At the ML-r2SCAN meta-GGA level, Rb2YTa2O7Cl (space group P4/mmm) shows an electronic permittivity of 3.56.